Estimated by a model fitted to DFT

{"compound": "Ta2AlC(0001) [P63/mmc] covered by HfMo2(100) [Fd-3m]", "method": "estimated r2SCAN+rVV10", "work of separation [J/m²]": 5}
{"compound": "cobalt aluminide (110) bonded to palladium monosilicide (111)", "method": "estimated r2SCAN+rVV10", "remark": "this method has passed no lab check, and failed one on pairs that react", "work of separation [J/m²]": 3.39}
{"compound": "Nb3Te(110) [Pm-3n] covered by Pt5Se4(001) [P21/c]", "method": "estimated r2SCAN+rVV10", "work of separation [J/m²]": 2.98}
{"compound": "niobium tetratelluride (110) [P4/mcc] covered by V3S(100) [I-42m]", "method": "estimated r2SCAN+rVV10", "work of separation [J/m²]": 2.14}
{"compound": "magnesium silicon arsenide (101) [I-42d] covered by Ti3AlN(110) [Pm-3m]", "method": "estimated r2SCAN+rVV10", "remark": "this method failed a lab check: work of separation", "work of separation [J/m²]": 3.04}
{"compound": "Pnma Co2Si(101) on I4/mcm TlInTe2(110)", "method": "estimated r2SCAN+rVV10", "remark": "this method failed a lab check: work of separation", "work of separation [J/m²]": 1.88}
{"compound": "Nb3Al2C(100) [P4132] covered by rhenium(0001) [P63/mmc]", "method": "estimated r2SCAN+rVV10", "work of separation [J/m²]": 4.63}
{"compound": "manganese antimonide (10-10) [P63/mmc] covered by lithium(111) [Im-3m]", "method": "estimated r2SCAN+rVV10", "work of separation [J/m²]": 1.96}